Compound & Symmetry & Functional & Remark & Result \\
\hline
β-(AlxGa1−x)2O3 (x = 0.125)/β-Al1.25In0.25Ga0.5O3 heterojunction on a (010) β-Al0.25In0.25Ga1.5O3 substrate & - & an ML model of a dielectric-dependent hybrid + SOC & this method failed a lab check & conduction band lineup (β-Al1.25In0.25Ga0.5O3 measured from β-Al0.25Ga1.75O3) 0.51 eV \\
monoclinic Ga2Tl6Y3La3S15 & P2/m & ML-r²SCAN+rVV10 & - & bulk elastic modulus 43.2 GPa \\